Estimated by a model fitted to DFT

We ran surrogate r2SCAN+rVV10 on Fm-3m NaF(100) on R-3m RbLuSe2(11-20) and found that its separation work is 0.4 J m-2. We ran surrogate r2SCAN+rVV10 on Ti3AlC (110) on CoGa3 (100) and found that its separation work is 4 J m-2. When MoSi2 (001) on Ni3Se2 (11-20) is calculated with surrogate r2SCAN+rVV10, the separation work is 3.9 J m-2. When Ag2BaSnSe4 (010) on Sr2NI (0001) is calculated with surrogate r2SCAN+rVV10, the separation work is 0.6 J m-2. We ran surrogate r2SCAN+rVV10 on Er (0001) on orthorhombic perovskite BaTiO3 (100) (remark: this method failed a lab check: work of separation) and found that its separation work is 3 J m-2. We ran surrogate r2SCAN+rVV10 on NbSb2 (20-1) on SrGa4O7 (100) (remark: this method failed a lab check: work of separation) and found that its separation work is 1.1 J m-2. We ran surrogate r2SCAN+rVV10 on I4/mcm Ta2B(211) on I4/mmm NbGa3(112) and found that its separation work is 3.8 J m-2. When BaNb4O6 (001) on YGa2 (10-11) is calculated with surrogate r2SCAN+rVV10, the separation work is 1.5 J m-2. We ran surrogate r2SCAN+rVV10 on TiSi2 (111) [Fddd] on MgB2 (10-10) and found that its separation work is 3.1 J m-2. We ran surrogate r2SCAN+rVV10 on Pm-3m FeNi3(100) on Pm-3m CsPbCl3(100) (remark: this method failed a lab check: work of separation) and found that its separation work is 1.3 J m-2. We ran surrogate r2SCAN+rVV10 on ZnGa2Te4 (001) on NaRhO2 (10-14) and found that its separation work is 1.2 J m-2. We ran surrogate r2SCAN+rVV10 on ScAlCO (01-12) on BaS3 (001) and found that its separation work is 1.3 J m-2.